GaSiP (space group P3m1), P vacancy, in the growth that favours it most by ML-r2SCAN with HSE06 band edges (remark: further charges may be stable) → midgap formation energy 2.66 eV
Al2BiP (space group I-42d), interstitial H by an ML model of the study of a defect (r2SCAN+rVV10, against HSE06's band edges) (remark: further charges may be stable) → ΔEf of the defect at midgap under optimal growth conditions for its formation 1.52 eV
SnMoO4 (space group Pnma), Cd incorporated on the Sn sublattice (Cd_Sn), defect formation energy minimized over growth conditions by ML-r2SCAN with HSE06 band edges (remark: further charges may be stable) → midgap formation energy 0.77 eV
Cd2ZnTe3 (space group Cc), Ru incorporated on the Zn sublattice (Ru_Zn) by an ML model of the study of a defect (r2SCAN+rVV10, against HSE06's band edges) (remark: further charges may be stable) → ΔEf of the defect at midgap under optimal growth conditions for its formation 1.96 eV
Ca6Sn2Se (space group Fm-3m), P at an interstitial site (P_i) by an ML model of the study of a defect (r2SCAN, against HSE06's band edges) (remark: further charges may be stable) → ΔEf of the defect at midgap under optimal growth conditions for its formation 0.97 eV
Cu2HgSiO2Se2 (space group C2), O vacancy, in the growth that favours it most by ML-r2SCAN+rVV10 with HSE06 band edges (remark: further charges may be stable) → midgap formation energy 1.51 eV
TiPbO4 (space group Cmmm), Zr incorporated on the Ti sublattice (Zr_Ti), defect formation energy minimized over growth conditions by ML-r2SCAN with HSE06 band edges (remark: further charges may be stable) → midgap formation energy 0.26 eV
AgCuCdSiTe4 (space group I-4), Mg incorporated on the Cu sublattice (Mg_Cu), defect formation energy minimized over growth conditions by ML-r2SCAN+rVV10 with HSE06 band edges (remark: further charges may be stable) → midgap formation energy 0.74 eV
CdInPSe (space group R3m), Zr incorporated on the In sublattice (Zr_In) by an ML model of the study of a defect (r2SCAN+rVV10, against HSE06's band edges) (remark: further charges may be stable) → ΔEf of the defect at midgap under optimal growth conditions for its formation 1.35 eV
orthorhombic dicalcium germanide, H at an interstitial site (H_i), defect formation energy minimized over growth conditions by ML-r2SCAN with HSE06 band edges (remark: further charges may be stable) → midgap formation energy 0.63 eV
Ba2HgBiP (space group P21/m), interstitial Hg, in the growth that favours it most by ML-r2SCAN+rVV10 with HSE06 band edges (remark: further charges may be stable) → midgap formation energy 1.13 eV
Be3TeSe2 (space group P61), Te vacancy (V_Te), defect formation energy minimized over growth conditions by ML-r2SCAN+rVV10 with HSE06 band edges (remark: further charges may be stable) → midgap formation energy 3.42 eV
lithium hexatitanate (space group C2/m), Cl incorporated on the O sublattice (Cl_O), defect formation energy minimized over growth conditions by ML-r2SCAN with HSE06 band edges (remark: further charges may be stable) → midgap formation energy 0.18 eV
Be2Si2As3P (space group Pnma), Eu incorporated on the Be sublattice (Eu_Be), defect formation energy minimized over growth conditions by ML-r2SCAN with HSE06 band edges (remark: further charges may be stable) → midgap formation energy 2.79 eV
BeCN2 (space group I-4m2), interstitial H by an ML model of the study of a defect (r2SCAN, against HSE06's band edges) (remark: further charges may be stable) → ΔEf of the defect at midgap under optimal growth conditions for its formation 1.94 eV
GeSeS (space group P21/c), Cl incorporated on the S sublattice (Cl_S), defect formation energy minimized over growth conditions by ML-r2SCAN+rVV10 with HSE06 band edges (remark: further charges may be stable) → midgap formation energy 1.02 eV